# Learned estimates of DFT results for materials that may not exist (not first-principles results)

We ran ML-r2SCAN+rVV10 on a (10-17)-oriented surface of Ga2Ca3S6 (space group R-3m) and found that its surface energy per unit area is 0.52 J m-2.
We ran ML-r2SCAN on the (110) surface of AgSn2As3 (space group Cc) and found that its surface energy per unit area is 0.54 J m-2.
We ran ML-r2SCAN on the (40-3) surface of Ce5YN6 (space group C2/m) and found that its surface energy per unit area is 1.07 J m-2.
We ran ML-r2SCAN on the (301) surface of SrClF5 (space group I4/mcm) and found that its surface energy per unit area is 0.25 J m-2.